Rough figures, taken from calculations and perturbed at random

α-Al2O3, one C atom in place of a host Al atom and one H atom in an interstitial position side by side by approximate HSE06 (remark: C_Al–H_i(+2) may not be converged) => transition level above valence band (+2/0) 3.31 eV
polar orthorhombic HfO2, 1NN complex of a single Al atom replacing Hf with the Sr-on-Hf substitution by approximate HSE06 (remark: the host may rearrange around Al_Hf–Sr_Hf(0); the host may rearrange around Al_Hf–Sr_Hf(-1)) => transition level above valence band (0/-1) 0.88 eV
HfZrO4 in Pc, complex of Y at a Zr site and Y replacing a Zr atom, an ordered alloy by approximate HSE06 => energy of the 0/-2 transition above the valence band top 1.34 eV
4H-SiC, nearest-neighbor pair of an extra, interstitial O atom and a N_C substitution by approximate HSE06 => +1/-1 charge-state transition energy above the VBM 1.86 eV
m-ZrO2, C replacing an O atom next to a H interstitial by approximate HSE06 (remark: C_O–H_i(+5) may not be converged) => thermodynamic charge transition level (+5/+3) from the valence band 2.34 eV